# Output of a DFT surrogate for known or invented materials

When a dilute W solute in Si (space group Im-3m) is calculated with ML-r2SCAN meta-GGA, the ΔH_sol (elemental solute reference) is 1.64 eV.
When Er3Si5 on H-terminated diamond(001) is calculated with ML-r²SCAN with HSE06 band edges (remark: this method failed a lab check; 4f levels left out), the electron Schottky barrier is 4.31 eV.
We ran ML-r2SCAN meta-GGA on NaBaB₉O₁₅ (space group R3c) and found that its effective hole mass is 15.9 mₑ.
We ran ML-r2SCAN meta-GGA on V₃Hf in contact with a-Al₂O₃ (remark: a learned potential made the glass) and found that its unrelaxed work of adhesion is 3.53 J/m^2.